Predictions of a model fitted to DFT for real and hypothetical materials (not first-principles results).

Task: estimate the ML-r²SCAN+rVV10 result for a two-layer AgTe slab (remark: this method failed a lab check).
Answer: W_sep 0.366 J/m2

Q: What does ML-r²SCAN+rVV10 give for a two-layer Sb4Te3Se3 slab (remark: this method failed a lab check)?
A: The W_sep is 0.310 J/m2.

Task: estimate the ML-r²SCAN+rVV10 result for a two-layer LaAgP2Se6 slab (remark: this method failed a lab check).
Answer: W_sep 0.261 J/m2

Q: What does ML-r²SCAN+rVV10 give for a two-layer AlGeSe3 slab (remark: this method failed a lab check)?
A: The W_sep is 0.249 J/m2.

Q: What does ML-r²SCAN+rVV10 give for a two-layer NaInI4O12 slab (remark: this method failed a lab check)?
A: The W_sep is 0.756 J/m2.

Q: What does ML-r²SCAN+rVV10 give for a two-layer AgBiP2S6 slab (remark: this method failed a lab check)?
A: The W_sep is 0.267 J/m2.

Q: What does ML-r²SCAN+rVV10 give for bilayer TiTeS (remark: this method failed a lab check)?
A: The W_sep is 0.319 J/m2.

Task: estimate the ML-r²SCAN+rVV10 result for bilayer MgSe2Te4 (remark: this method failed a lab check).
Answer: W_sep 0.331 J/m2

Task: estimate the ML-r²SCAN+rVV10 result for a two-layer Mg2Se slab (remark: this method failed a lab check).
Answer: W_sep 0.334 J/m2

Task: estimate the ML-r²SCAN+rVV10 result for a two-layer SbCI slab (remark: this method failed a lab check).
Answer: W_sep 0.267 J/m2

Q: What does ML-r²SCAN+rVV10 give for bilayer MnSb2Te4 (remark: this method failed a lab check)?
A: The W_sep is 0.314 J/m2.

Task: estimate the ML-r²SCAN+rVV10 result for a two-layer SiSe2 slab (remark: this method failed a lab check).
Answer: W_sep 0.248 J/m2